# Properties predicted by machine learning (not first-principles results)

Calculations on La2Pt3Ga4Sn [P-4m2, tetragonal] with ML-r2SCAN meta-GGA yield a formation energy of -0.96 eV per atom.

Calculations on the (001) surface of CsCa2Nb3O10 [P4/mmm, tetragonal] with ML-r2SCAN meta-GGA yield an ionization potential of 4.39 eV.